rhombohedral ordered Ca$_{2}$Mg$_{0.5}$Zn$_{0.5}$Pb (space group No. 166)
functional: ML-r2SCAN
largest principal value of ω$_{p}$: 3.14 eV

tetragonal BaPtRh (space group No. 109)
functional: ML-r2SCAN+rVV10
figure of merit ρ$_{0λ}$: 20.8 ×10⁻¹⁶ Ω m²

monoclinic Ca$_{3}$Ag$_{2}$Te$_{4}$ (space group No. 12)
functional: ML-r2SCAN+rVV10 shifted to the HSE06 gap
optical anisotropy Δn in the long-wavelength limit: 0.061

TiRhZnGe (space group F-43m)
functional: ML-r2SCAN
Pugh's ratio B/G: 6.63